Estimates, from a fitted model

For each compound: ML-estimated thermal conductivity [W/(m K)]; ML-estimated Debye temperature Θ_D [K]; ML-estimated average volume per atom [Å³]
Tl4InHgI6Cl3 = 0.228 100 36.1
GaPSSe3 = 1.91 220 25.0
AgInIr2S5 = 2.98 230 18.96
Cr1.14CuSn0.86S4 = 1.34 310 18.57
Ba3AlSb3 = 0.84 180 38.1
CsCuTaO4 (space group P21) = 1.92 270 16.16
Ba3GaPb3 = 0.90 140 37.7
BC2I7N4OF4 = 1.03 130 25.0
SrZnBi2O7 = 1.63 320 13.75
ScNSb = 16.0 320 17.86
K5AgI6 = 0.59 130 41.7
LiBeBi0.8As0.2 = 5.5 310 17.56
BaCr2S4 = 1.80 300 20.7
TlFeSi3O8 = 2.59 380 14.56
InSnSe3 = 0.91 170 27.0
Ag3SbSe4 = 0.435 150 26.0
Hg0.05Zn0.95Te = 4.47 220 28.3
CsAg9Te5 (space group R-3c, rhombohedral) = 0.193 140 25.7
Fe1.85Os0.15P = 3.64 480 11.36
Sm3Fe5O12 = 4.81 500 12.23
Li2InBF8 (space group I4_1/a, tetragonal) = 2.33 330 11.47
NaF0.02Br0.98 = 2.29 220 26.5
EuGd2PdO5 (space group P4/mbm, tetragonal) = 2.63 350 13.64
MnGeTe3 = 1.20 180 28.5